Estimated by a model fitted to DFT

cubic BN, Li interstitial immediately neighbouring interstitial Li
functional: ML-HSE06
binding energy associated with Li_i(-1) + Li_i(+1) → Li_i–Li_i(0): 2.48 eV

wurtzite GaN (P63mc), F on N's site next to interstitial Fe
functional: ML-predicted HSE06
binding energy when E_F lies at the conduction band's bottom: 0.89 eV

β-Ga2O3, 1NN complex of a vacancy left by a missing O atom with Na at a site normally held by Ga
functional: surrogate HSE06
binding energy (positive if they attract) (Na_Ga(-2) + v_O(+2) → Na_Ga–v_O(0)): 2.47 eV

monoclinic HfO2, B on the Hf site paired with substitutional S on the O sublattice
functional: estimated HSE06
neutral complex dissociation energy: 3.03 eV

bulk 2H-MoS2, B on Mo's site next to P on S's site
functional: estimated HSE06
binding energy with pair and constituents neutral: 1.21 eV

CaF2 (Fm-3m), vacant Ca site beside an Al_Ca substitution
functional: ML-HSE06
energy gain upon Al_Ca(+1) + v_Ca(+1) → Al_Ca–v_Ca(+2): 0.22 eV

cubic Sc2O3 (Ia-3), substitutional zirconium on the scandium sublattice beside an Y_Sc substitution
functional: ML-estimated HSE06
binding energy of the neutral pair: 0.12 eV

HfSiO4 (I41/amd), substitutional Y on the Si site immediately neighbouring C occupying one O site
functional: ML-HSE06
binding energy (positive if they attract) (C_O(-1) + Y_Si(-1) → C_O–Y_Si(-2)): -0.49 eV

4H-SiC (P63mc), C_Si-Cu_Si pair
functional: ML-predicted HSE06
energy lowering upon pairing, C_Si(0) + Cu_Si(-2) → C_Si–Cu_Si(-2): 0.26 eV

zinc-blende SiGe, Be on the Ge sublattice adjacent to Sn on the Ge sublattice, an ordered alloy
functional: ML-HSE06
binding energy for E_F pinned at the valence band's top: 0.04 eV

HfZrO4 (Pc), complex of substitutional manganese on the zirconium sublattice and a zirconium atom occupying an oxygen site, an ordered alloy
functional: ML-estimated HSE06
energy gain upon Mn_Zr(-1) + Zr_O(+4) → Mn_Zr–Zr_O(+3): 3.3 eV

α-quartz SiO2, Hf on the Si sublattice adjacent to N at an interstitial site
functional: estimated HSE06
E_B (neutral): 0.42 eV